Ti with Ru in solid solution (450 K) | ML-DFT (r2SCAN) | Gibbs free energy of grain boundary segregation -0.53 eV
(001)-oriented Sr₃Pd₂Al₉ surface in Immm | ML-DFT (r2SCAN) | electron work function 2.86 eV
non-crystalline 52SnO₂-33PbO-15ZnO (mol%) | ML-r2SCAN+rVV10 (remark: a learned potential made the glass) | formation energy -1.65 eV/atom
Cs₂Sb₄O₁₁ in C2/m, temperature: 300 K | ML-DFT (r2SCAN) | lattice thermal conductivity κl in the absence of isotopic disorder 2.28 W m-1 K-1
2L-ZrTiSe₄ | ML-r2SCAN+rVV10 (remark: this method failed a lab check) | work of separation 0.310 J/m2
NbN (100)/GaS monolayer | ML-r2SCAN+rVV10 | energy per unit area to separate the interface into unrelaxed slabs 1.12 J/m2
monoclinic Pt₅Se₄ (001) contact to cubic BaO (100), coincidence cell 2 | ML-r2SCAN+rVV10 with HSE06 band edges (remark: this method failed a lab check) | electron Schottky barrier 2.23 eV
amorphous Co49Sc38Zr13 oxide | ML-r2SCAN+rVV10 (remark: a learned potential made the glass) | formation energy -2.89 eV/atom